Estimates for ideal, clean interfaces

| Crystal | Theory | Remark | Work of separation [J m⁻²] |
|---|---|---|---|
| Fm-3m Au(100) on I-42d AgGaTe2(110) | ML-predicted r²SCAN+rVV10 | this method failed a lab check: work of separation | 1.3 |
| R-3m Ti8C5(01-12) on a Pnma Ir3Si4(100) substrate | ML-predicted r²SCAN+rVV10 | - | 3.4 |
| P4/mcc NbTe4(100) on a Fm-3m ZrO2(111) substrate | ML-predicted r²SCAN+rVV10 | this method failed a lab check: work of separation | 0.3 |
| Im-3m Ta(111) on a P6/mmm YSi2(10-10) substrate | ML-predicted r²SCAN+rVV10 | - | 4.1 |
| P-3m1 Ta2C(0001) on a P6/mmm MgB2(10-11) substrate | ML-predicted r²SCAN+rVV10 | - | 4.3 |
| V(110) bonded to NiGe(111) | ML-predicted r²SCAN+rVV10 | this method has passed no lab check, and failed one on pairs that react | 4 |
| Pnma Ni3B(010) on R-3c Fe2O3(0001) | ML-predicted r²SCAN+rVV10 | this method failed a lab check: work of separation | 3 |
| P42/mnm FeGa3(001) on a F-43m BP(100) substrate | ML-predicted r²SCAN+rVV10 | - | 2.8 |
| Pnnm OsSb2(010) on a P-3m1 SnS2(0001) substrate | ML-predicted r²SCAN+rVV10 | - | 0.3 |
| Cmcm ZrSi(010) on an I4/mmm Ba2ZnN2(001) substrate | ML-predicted r²SCAN+rVV10 | this method failed a lab check: work of separation | 1.1 |
| Fd-3m LiGa(110) on a Fm-3m LaMg3(110) substrate | ML-predicted r²SCAN+rVV10 | - | 1.6 |
| P63/mmc Hf(0001) on an I-42d CuBS2(101) substrate | ML-predicted r²SCAN+rVV10 | this method failed a lab check: work of separation | 3.1 |
| Pmmn Cu3Al(100) on a P6/mmm AlB2(0001) substrate | ML-predicted r²SCAN+rVV10 | - | 2.8 |
| Fd-3m Ge(100) on an I-42d CuInTe2(001) substrate | ML-predicted r²SCAN+rVV10 | - | 1.3 |
| I4/mcm Ta2Ni(110) on a Cmcm CrB(010) substrate | ML-predicted r²SCAN+rVV10 | - | 5.5 |
| P4/mmm CoPt(001) on a P-1 HfZrO4(101) [baddeleyite (-101)] substrate | ML-predicted r²SCAN+rVV10 | this method failed a lab check: work of separation | 1.5 |
| Fm-3m HgPo(100) on a R32 Ni3S2(10-11) substrate | ML-predicted r²SCAN+rVV10 | - | 1.1 |
| Cmcm ZrSi2(021) on Pm-3m CoAl(110) | ML-predicted r²SCAN+rVV10 | - | 3.4 |
| Pnma NaMgF3(010) on a P4/nmm WO3(001) substrate | ML-predicted r²SCAN+rVV10 | - | 0.4 |
| P63/mcm Ta5N6(0001) on a Fm-3m YB12(111) substrate | ML-predicted r²SCAN+rVV10 | - | 4 |
| Fmmm Rb2P3(001) on an I4/mmm Sr4P2O(101) substrate | ML-predicted r²SCAN+rVV10 | - | 0.5 |
| Fm-3m TbAs(100) on a Pnma PdSi(011) substrate | ML-predicted r²SCAN+rVV10 | - | 1.4 |
| Pm-3m LaMg(110) on a P63/mmc Nb4AlC3(0001) substrate | ML-predicted r²SCAN+rVV10 | - | 2.8 |
| Pm-3m HfIr3(111) on a Pm-3m SrHg(110) substrate | ML-predicted r²SCAN+rVV10 | - | 2.5 |
| Fm-3m Au(100) on a P63/mmc CaIn2P2(0001) substrate | ML-predicted r²SCAN+rVV10 | this method failed a lab check: work of separation | 2.4 |
| Fm-3m Li2Se(110) on an Aea2 Si2CN4(100) substrate | ML-predicted r²SCAN+rVV10 | - | 0.8 |
| Pm-3m LuPd(100) on Fm-3m PbSe(110) | ML-predicted r²SCAN+rVV10 | this method failed a lab check: work of separation | 2.2 |
| Tl(0001) bonded to WC-terminated W2C(110) | ML-predicted r²SCAN+rVV10 | this method has passed no lab check, and failed one on pairs that react | 1.7 |
| C2/c Pd5B2(201) on a Pnma GeSe(100) substrate | ML-predicted r²SCAN+rVV10 | this method failed a lab check: work of separation | 1.5 |
| Fm-3m ScSb(100) on a Fm-3m GeTe(110) substrate | ML-predicted r²SCAN+rVV10 | this method failed a lab check: work of separation | 0.7 |
| P63/mmc Cd(0001) on a Fm-3m Cu(110) substrate | ML-predicted r²SCAN+rVV10 | - | 2.3 |
| I41/amd LuVO4(100) on a P4mm BaTiO3(100) substrate | ML-predicted r²SCAN+rVV10 | - | 0.9 |